Compound	Space group	Case	Functional	Median MFP of heat-carrying phonons [nm]
Ba2YTlTe5	Cmc2_1	T = 300 K	ML-r²SCAN+rVV10	15.2
Sr3P4O13	P-1	at 300 K	ML-DFT (r2SCAN)	3.51
K8SiO6	P6_3cm	T = 300 K	ML-DFT (r2SCAN)	19.9
Cs2La2Cd2BSe7	Pm	T = 300 K	ML-r²SCAN+rVV10	13.9
La3CaInS7	P63	at 300 K	ML-DFT (r2SCAN)	36.2
ZnSi5PdO12	P-6m2	at 300 K	ML-DFT (r2SCAN)	3.49
C2H6N4NaO4P	C2/c	at 300 K	ML-DFT (r2SCAN)	9.4
Sr8Sb2Co2O13	P2_1	T = 300 K	ML-r²SCAN+U	17.6
AgInSiTe4	I-4	at 300 K	ML-r²SCAN+rVV10	65
K2MnGe2O6	C222_1	T = 300 K	ML-DFT (r2SCAN)	4.1
Rb2Hf(IO3)6	R-3	T = 300 K	ML-DFT (r2SCAN)	13.2
MgV2O4	Pbcm	T = 300 K	ML-r²SCAN+U	37
AlIrF6	P-1	T = 300 K	ML-DFT (r2SCAN)	42
Fr2AgAs	Cmcm	T = 300 K	ML-r²SCAN+rVV10	9.1
TlBrO4	I4_1/a	T = 300 K	ML-DFT (r2SCAN)	3.18
HgGa2S4	Pmm2	T = 300 K	ML-DFT (r2SCAN)	25.6
MgZn2MoO6	R3	at 300 K	ML-DFT (r2SCAN)	20.7
SrZr4O9	P321	T = 300 K	ML-DFT (r2SCAN)	10.4
CsSnO3	P-1	at 300 K	ML-r²SCAN+rVV10	10.4
Cd6In7SiAgTe19	I-4	T = 300 K	ML-r²SCAN+rVV10	78
Ca4Al6O12Te	I-43m	T = 300 K	ML-DFT (r2SCAN)	4.5
Zn3CoF8	C222	T = 300 K	ML-r²SCAN+U	17.3
In4CuAg3Te6Se2	P2_12_12_1	T = 300 K	ML-DFT (r2SCAN)	58
SrSiPtO5	C2/c	at 300 K	ML-DFT (r2SCAN)	28.3
Mg6Nb2GeB3H3O18	P-1	T = 300 K	ML-DFT (r2SCAN)	43
In4SbP3	P-43m	T = 300 K	ML-r²SCAN+rVV10	346
CdMnO3	R-3	T = 300 K	ML-DFT (r2SCAN)	75
Ac7LaGd8Te21Se3	Cmcm	T = 300 K	ML-r²SCAN+rVV10	18.8
KCl	Fm-3m	T = 300 K	ML-r²SCAN+rVV10	13.5
Ca2ZnCoO2Se2	P3m1	at 300 K	ML-DFT (r2SCAN)	20.6
CoAlO(PO4)	P21/c	at 300 K	ML-r²SCAN+U	59
Ba3Ac4Co2P4S5	I4/m	T = 300 K	ML-DFT (r2SCAN)	41